# Neural-network predictions for real and hypothetical materials

Compound & Symmetry & System & Functional & Result \\
\hline
KRhO$_{2}$ & R$\bar{3}$m & K_Rh + Rh_K antisite pair, charge: 0 & ML-DFT (r2SCAN) & total energy change on exchanging the positions of two nearby atoms 5.1 eV \\
AuSiNS & I4/mmm & - & ML-r2SCAN+rVV10 & shear modulus 33 GPa \\